Estimated by a model fitted to DFT

crystal & symmetry & system & method & result \\
\hline
fluorite CaF2 & - & Ta_Ca-Y_Ca pair & estimated HSE06 & energy released by the reaction Ta_Ca(+1) + Y_Ca(+1) → Ta_Ca–Y_Ca(+2) -0.17 eV \\
bixbyite In2O3 & - & Fe interstitial beside F substituting for O & estimated HSE06 & association energy for F_O(+1) + Fe_i(+1) → F_O–Fe_i(+2) -0.38 eV \\
monoclinic ZrO2 & P21/c & complex of antimony substituting for zirconium and titanium on the zirconium site & surrogate HSE06 & fixed-charge binding energy (q = -1) 0.18 eV \\
wurtzite BeO & - & nearest-neighbour configuration of C at a site normally held by O and Hf on the Be sublattice & ML-estimated HSE06 & pair binding energy at total charge 0 4.31 eV \\
molybdenite (MoS2) & P63/mmc & first-neighbour pair formed by substitutional Mn on the Mo site and Mo occupying one S site & ML-predicted HSE06 & binding energy of the pair in charge state +1 0.73 eV \\
wurtzite GaN & - & Al occupying one Ga site paired with W at a site normally held by Ga at nearest-neighbour distance & estimated HSE06 & stabilization energy of the pair in Al_Ga(0) + W_Ga(+3) → Al_Ga–W_Ga(+3) -0.14 eV \\
SiGe, ordered as zinc blende (the real alloy is random) & - & Ba occupying one Ge site as a nearest neighbour of the Si vacancy & surrogate HSE06 & binding energy in the neutral charge state 3.31 eV \\
polar orthorhombic HfO2 & - & complex of an O vacancy and an extra, interstitial Be atom & surrogate HSE06 & association energy for v_O(-1) + Be_i(0) → v_O–Be_i(-1) 1.1 eV \\
InGaZnO4 & P2/m & nearest-neighbor pair of Sr replacing a Ga atom and Sn substituting for Ga, an ordered alloy & ML-HSE06 & energy lowering upon pairing, Sn_Ga(+1) + Sr_Ga(-1) → Sn_Ga–Sr_Ga(0) 0.36 eV \\
romarchite (SnO) & - & In_Sn-Zr_Sn pair & surrogate HSE06 & binding energy (positive if they attract) (between neutral defects) 0.02 eV \\
zinc-blende GaAs & - & nearest-neighbor pair of an extra, interstitial H atom and W substituting for Ga & surrogate HSE06 & fixed-charge binding energy for W_Ga(+1) + H_i(+1) → W_Ga–H_i(+2) 0.68 eV \\
cubic diamond (C) & - & Mg on C's site next to interstitial Cl & ML-HSE06 & binding energy (positive if they attract) (between neutral defects) 4.92 eV \\
hexagonal La2O3 & - & 1NN complex of the F_i defect with a single B atom replacing La & ML-HSE06 & binding energy, neutral complex from neutral partners 0.67 eV \\
4H-SiC & - & Li interstitial adjacent to O at a site normally held by Si & surrogate HSE06 & fixed-charge binding energy (q = -1) 3.12 eV \\
alpha-quartz SiO2 & - & H interstitial immediately neighbouring P at a site normally held by Si & ML-predicted HSE06 & association energy for P_Si(+1) + H_i(-1) → P_Si–H_i(0) 2.45 eV \\
tetragonal GeO2 & - & complex of Ga at a site normally held by Ge and one Li atom in an interstitial position at nearest-neighbour separation & ML-estimated HSE06 & binding energy of the complex formed via Ga_Ge(-1) + Li_i(+1) → Ga_Ge–Li_i(0) 0.53 eV \\
wurtzite AlN & - & Se on N's site next to interstitial Na & ML-HSE06 & binding energy (positive if they attract) (Se_N(+1) + Na_i(+1) → Se_N–Na_i(+2)) -0.42 eV \\
Si2N2O & Cmc21 & nearest-neighbour pair of substitutional B on the Si site and P occupying one O site & ML-HSE06 & binding energy of the pair in charge state +3 3.91 eV \\
germanium & - & Te on the Ge site beside In in place of one Ge atom & surrogate HSE06 & equilibrium binding energy at mid-gap 0.89 eV \\
zinc-blende GaP & - & Lu on Ga's site next to interstitial Fe & surrogate HSE06 & binding energy evaluated at the valence band's top 0.18 eV \\
HfZrO4 & Pc & W on the Hf site next to the Zr vacancy, an ordered alloy & ML-predicted HSE06 & binding energy associated with W_Hf(-4) + v_Zr(-4) → W_Hf–v_Zr(-8) -1.33 eV \\
cubic Sc2O3 & - & single Co interstitial next to Si occupying one O site & estimated HSE06 & binding energy associated with Si_O(+1) + Co_i(+1) → Si_O–Co_i(+2) 1.16 eV \\
cubic Y2O3 & - & substitutional Mn on the Y site in the first coordination shell of the Hf_Y substitutional defect & estimated HSE06 & fixed-charge binding energy (q = +2) -0.06 eV \\
ZrSiO4 & I41/amd & C on O's site next to Y on Zr's site & estimated HSE06 & binding energy (positive if they attract) (Fermi level at mid-gap) 0.14 eV \\
2H-WSe2 & - & one C atom in place of a host W atom with a vacancy on the W sublattice as its nearest neighbour & ML-estimated HSE06 & pair binding energy for a Fermi level at mid-gap 0.79 eV \\
α-Al2O3 & R-3c & complex of Be occupying one Al site and C at a site normally held by Al at nearest-neighbour separation & surrogate HSE06 & pair binding energy at total charge +3 0.58 eV \\
diamond cubic Si & Fd-3m & substitutional Ge on the Si sublattice beside Ag replacing a Si atom & ML-estimated HSE06 & neutral-state association energy 0.11 eV \\
β-Ga2O3 & - & Ta_Ga-Ga_i pair & surrogate HSE06 & binding energy (positive if they attract) (Ta_Ga(+1) + Ga_i(+2) → Ta_Ga–Ga_i(+3)) 0.37 eV \\
rutile TiO2 & - & nearest-neighbor pair of an extra, interstitial Na atom and a C atom at an interstitial site & surrogate HSE06 & neutral-state association energy 0.69 eV \\
zinc-blende InP & - & one N atom in place of a host P atom in the first coordination shell of F at a site normally held by P & surrogate HSE06 & binding energy (positive if they attract) (Fermi level at the conduction band's bottom) 0.4 eV \\
wurtzite ZnO & - & nearest-neighbour pair of Ni at an interstitial site and substitutional In on the Zn site & surrogate HSE06 & binding energy (attraction positive) for In_Zn(+1) + Ni_i(0) → In_Zn–Ni_i(+1) 0.03 eV \\
HfSiO4 & I41/amd & interstitial Cu next to interstitial Cu & ML-estimated HSE06 & binding energy of the pair in charge state -2 0.83 eV \\